## Br6 Cs4 Mn1 (#167)
ML-r2SCAN+U+rVV10 results
average electron effective mass: 0.44 m_e